Within ML-r2SCAN+rVV10, NpBr2Cl2 [C2/m] is found to have an electron effective mass m* of 12.8 m_0.
CuMo(AcO3)2 [C2/c] was studied in ML-r2SCAN+U, where its electron effective mass m* equals 3.5 m_0.
Within ML-r²SCAN, rhombohedral CdHgK4AsP [R3m, rhombohedral] is found to have an electron effective mass m* of 0.48 m_0.
orthorhombic CdKCsH4 [Cmcm, orthorhombic] was studied in ML-r²SCAN, where its electron effective mass m* equals 0.58 m_0.